{"formula": "NiZnPbO4", "sg": "Imma", "xc": "ML-r²SCAN+U", "m_h* [m_0]": 2.13}
{"formula": "Nd3As2O2N5", "sg": "I4/mmm", "xc": "ML-r2SCAN", "m_h* [m_0]": 0.81}
{"formula": "Se13H11I2N3O3", "sg": "P2_1", "xc": "ML-r²SCAN+rVV10", "m_h* [m_0]": 3.8}
{"formula": "Rb2Ti6O4Cl2·4H2O", "sg": "P-1", "xc": "ML-r²SCAN+rVV10", "m_h* [m_0]": 10.3}